Machine-learning estimates, not calculations

{"compound": "Pm-3m YPd3 (110) on a P42/mnm SnO2 (100) substrate", "method": "surrogate r²SCAN+rVV10", "remark": "this method failed a lab check: work of separation", "work of separation [J/m2]": 2.45}
{"compound": "Fm-3m DyH2(111) on P-62m Pd2Si(10-10)", "method": "surrogate r²SCAN+rVV10", "work of separation [J/m2]": 2.81}
{"compound": "P42/mnm SnO2(101) on R-3m Sb2Te3(0001)", "method": "surrogate r²SCAN+rVV10", "work of separation [J/m2]": 0.44}
{"compound": "Fm-3m LuS (100) on a Cmcm BaPdS2 (010) substrate", "method": "surrogate r²SCAN+rVV10", "remark": "this method failed a lab check: work of separation", "work of separation [J/m2]": 1.13}
{"compound": "F-43m ZnSe (110) on a P-4m2 InGaP2 (100) [zincblende (110)] substrate", "method": "surrogate r²SCAN+rVV10", "work of separation [J/m2]": 1.42}
{"compound": "Fm-3m Ir (110) on a R-3m Pt3Te4 (0001) substrate", "method": "surrogate r²SCAN+rVV10", "work of separation [J/m2]": 2.38}
{"compound": "Fd-3m LuIr2(111) on P63/mmc Re(10-11)", "method": "surrogate r²SCAN+rVV10", "work of separation [J/m2]": 5.33}
{"compound": "Pm-3n W (110) on a Pnma ScAlO3 (001) substrate", "method": "surrogate r²SCAN+rVV10", "remark": "this method failed a lab check: work of separation", "work of separation [J/m2]": 2.53}
{"compound": "Pmmn Cu3Al (100) on a Pnnm NiSb2 (110) substrate", "method": "surrogate r²SCAN+rVV10", "work of separation [J/m2]": 2.37}
{"compound": "Pnma ZrPtGe (001) on a P42/mnm SnO2 (110) substrate", "method": "surrogate r²SCAN+rVV10", "remark": "this method failed a lab check: work of separation", "work of separation [J/m2]": 2.04}
{"compound": "P-421m AgYTe2(100) on R-3c AlF3(10-14)", "method": "surrogate r²SCAN+rVV10", "work of separation [J/m2]": 0.93}
{"compound": "C2/c BiO2 (100) on a P21/m ZrS3 (001) substrate", "method": "surrogate r²SCAN+rVV10", "work of separation [J/m2]": 0.21}
{"compound": "Cu(001) on Li3PO4(110) (lithiophosphate structure)", "method": "surrogate r²SCAN+rVV10", "remark": "this method failed a lab check: a work of adhesion's change between two substrates", "work of separation [J/m2]": 0.6}
{"compound": "Y (0001) in contact with Al-ended Ti2AlN (0001) (211 MAX type)", "method": "surrogate r²SCAN+rVV10", "remark": "this method has passed no lab check, and failed one on pairs that react", "work of separation [J/m2]": 2.78}
{"compound": "I4/m Ti5Se4 (100) on an I4/mcm Hf2Ge (112) substrate", "method": "surrogate r²SCAN+rVV10", "work of separation [J/m2]": 1.72}
{"compound": "Fm-3m YH2 (111) on a P63/mmc V2GaC (0001) substrate", "method": "surrogate r²SCAN+rVV10", "work of separation [J/m2]": 2.58}
{"compound": "Pm-3m YPt3 (100) on a P6422 TaSi2 (0001) substrate", "method": "surrogate r²SCAN+rVV10", "work of separation [J/m2]": 4.85}
{"compound": "Im-3m W (110) on a R-3m RbSmO2 (10-14) substrate", "method": "surrogate r²SCAN+rVV10", "remark": "this method failed a lab check: work of separation", "work of separation [J/m2]": 1.2}
{"compound": "Fd-3m YIr2(111) on P63/mmc LiO(0001)", "method": "surrogate r²SCAN+rVV10", "remark": "this method failed a lab check: work of separation", "work of separation [J/m2]": 3.65}
{"compound": "Pm-3m YAg (110) on a Fm-3m Cu (111) substrate", "method": "surrogate r²SCAN+rVV10", "work of separation [J/m2]": 2.76}
{"compound": "Pm-3m Pd3Sn (100) on an Im-3m Mo (100) substrate", "method": "surrogate r²SCAN+rVV10", "work of separation [J/m2]": 4.36}
{"compound": "Fm-3m BaTe (100) on a F-43m InSb (110) substrate", "method": "surrogate r²SCAN+rVV10", "work of separation [J/m2]": 0.27}
{"compound": "Pm-3m TbMg (100) on a Pnma YScO3 (001) substrate", "method": "surrogate r²SCAN+rVV10", "remark": "this method failed a lab check: work of separation", "work of separation [J/m2]": 1.86}
{"compound": "P63/mmc AlTi4N3(0001) on P42/mnm ZnSb2O6(100)", "method": "surrogate r²SCAN+rVV10", "remark": "this method failed a lab check: work of separation", "work of separation [J/m2]": 5.47}
{"compound": "P63/mmc SrIn2P2(10-10) on I-42m Cu2ZnSiTe4(110)", "method": "surrogate r²SCAN+rVV10", "work of separation [J/m2]": 0.54}
{"compound": "Cmcm ZrSi (010) on a Fm-3m ScSe (100) substrate", "method": "surrogate r²SCAN+rVV10", "work of separation [J/m2]": 1.81}
{"compound": "I4/m Hf5Te4(110) on Fd-3m SrPd2(100)", "method": "surrogate r²SCAN+rVV10", "work of separation [J/m2]": 1.62}
{"compound": "Fm-3m LaSe (100) on a P42/mnm MgTa2O6 (100) substrate", "method": "surrogate r²SCAN+rVV10", "remark": "this method failed a lab check: work of separation", "work of separation [J/m2]": 1.02}
{"compound": "P63/mmc TiSe (10-10) on a Fm-3m HfN (100) substrate", "method": "surrogate r²SCAN+rVV10", "work of separation [J/m2]": 1.08}
{"compound": "I4/mmm TiGa3 (001) on a P63/mmc Er (10-10) substrate", "method": "surrogate r²SCAN+rVV10", "work of separation [J/m2]": 3.1}
{"compound": "Pm-3m NbRh3(100) on Fd-3m NdPt2(100)", "method": "surrogate r²SCAN+rVV10", "work of separation [J/m2]": 4.26}
{"compound": "P42/mnm TaO2 (100) on an I4/mmm Sr4As2O (001) substrate", "method": "surrogate r²SCAN+rVV10", "remark": "this method failed a lab check: work of separation", "work of separation [J/m2]": 1.1}